- tetragonal Mg3Pd5Cu (space group I4mm, No. 107): ML-r2SCAN bulk modulus 124 GPa
- Ba6SrMgSiSb3P (space group Cmc21): ML-r²SCAN+rVV10 bulk modulus 30.6 GPa